## MgAg2SiS4 [Pc], Ag-on-Mg antisite
ML-HSE06 results
remark: further charges may be stable
transition level above valence band (0/-1): 0.56 eV

## AlGaN2 (010) (Pmc21) [wurtzite (10-10)] contacted by TiGa3 (001) (I4/mmm), coincidence cell 2
ML-r²SCAN+rVV10 with HSE06 band edges results
remark: this method failed a lab check
electron barrier: 1.81 eV

## IrFe2O5 [C2/c], temperature: 300 K
ML-r²SCAN+U results
isotopically pure lattice thermal conductivity: 8.9 W/(m K)

## junction between BaSnO3 and KTaO3 grown on Ba0.5Pb0.5TiO3(001)
an ML model of a dielectric-dependent hybrid + spin-orbit coupling results
remark: this method failed a lab check
hole barrier from the first layer into the second: -0.34 eV